formula	symmetry	method	Debye temperature from the mean lattice vibrational frequency [K]
orthorhombic In3Cr3Mn5	P222	ML-DFT-r2SCAN	289